an ML model of a learned potential predicts that amorphous Ge–As–Te–Se (42 at.% Ge, 18 at.% As, 12 at.% Te and 28 at.% Se) has a ρ of 4.82 g/cc.
ML-r2SCAN+rVV10 with HSE06 band edges predicts that P-3m1 NiTe2(0001) on P4/nmm LaOF(101) (remark: this method failed a lab check) has a Schottky barrier Φ<sub>n</sub> of 4.17 eV.
ML-r2SCAN predicts that V<sub>3</sub>Rh/InGaAs<sub>2</sub> (110) has an interfacial energy of 0.95 J/m².
ML-r2SCAN+rVV10 predicts that the (001) surface of Ba3Ge2P4 (C2/c) has a surface formation energy of 0.62 J/m².
ML-r2SCAN+rVV10 with HSE06 band edges predicts that LaP (100) on top of ZnTe (110) has a VBM of LaP relative to ZnTe of 0.36 eV.
ML-HSE06 gives Zr-site Nb (NbZr) in zirconium oxide (ZrO<sub>2</sub>) (P2<sub>1</sub>/c, No. 14) (remark: further charges may be stable) a (+/0) charge transition level above the VBM of 3.69 eV.
ML-r2SCAN+rVV10 gives sodium silver platinum fluoride (NaAgPtF<sub>6</sub>) (P-31c, No. 163) a bulk elastic modulus of 43.9 GPa.
ML-HSE06 predicts that the H interstitial (H<sub>i</sub>) in indium vanadium oxide (InVO<sub>4</sub>) (I4<sub>1</sub>/amd, No. 141) (remark: further charges may be stable) has a (+/0) charge transition level above the VBM of 3.04 eV.
ML-r2SCAN+rVV10 predicts that the ordered InTe<sub>0.25</sub>S<sub>0.75</sub>(11-20) surface (P6<sub>3</sub>mc, No. 186) has a surface formation energy of 0.67 J/m².
ML-r2SCAN predicts that ScNi<sub>2</sub>/O-terminated diamond (001) has an interfacial energy of -4.72 J/m².
ML-r2SCAN predicts that a solid solution of niobium in nickel at a temperature of 550 K has a grain boundary segregation free energy of -0.62 eV.
ML-r2SCAN gives K/β-Ga<sub>2</sub>O<sub>3</sub> (100) an interfacial energy of -1.24 J/m².
ML-HSE06 predicts that Zn<sub>5</sub>InGaS<sub>4</sub>O<sub>4</sub> (P-1, No. 2) has an estimated electronic band gap of 2.50 eV.
ML-r2SCAN gives the MgPdTeO<sub>6</sub>(0001) surface (P312, No. 149) (from the bulk band edges) a valence band maximum below the vacuum level of 8.26 eV.
ML-HSE06 predicts that amorphous Ge25Si8Sb4Se63 (remark: a learned potential made the glass) has an estimated electronic gap not counting tail states of 2.25 eV.
ML-r2SCAN gives Nb8Si11As5 (P4mm) a plasma frequency of 2.58 eV.